ML-RPBE gives the Ga$_{5}$Si(22-1) surface (#15) an E$_{ads}$(C) from RPBE of 3.41 eV.

ML-hybrid DFT (HSE06) predicts that Ba$_{3}$NiRuSbO$_{9}$ (#2) has an estimated band gap of 2.59 eV.